Formula & Space group & Theory & Result \\
\hline
hexagonal PtMoSeS3 & #187 & ML-hybrid DFT (HSE06) & reflectance below the gap 0.292 \\
tetragonal Rb3La2InO6 & #121 & ML-r2SCAN + spin-orbit coupling & r2SCAN gap with the coupling 2.98 eV \\
hexagonal Ca6RhGa2 & #189 & ML-DFT (r2SCAN) & reflectance (650 nm) 64.3 % \\
monoclinic SrSiN2 & #14 & ML-r2SCAN shifted to the HSE06 gap & refractive index at 589 nm 2.11 \\